Within ML-r²SCAN+U, Bi4Ca3Co2Mg3O18 [P-1] is found to have a ∂E_g/∂p of 10 meV/GPa.
Within ML-DFT-r2SCAN, Ag4SiS4 [C2] is found to have a ∂E_g/∂p of 22 meV/GPa.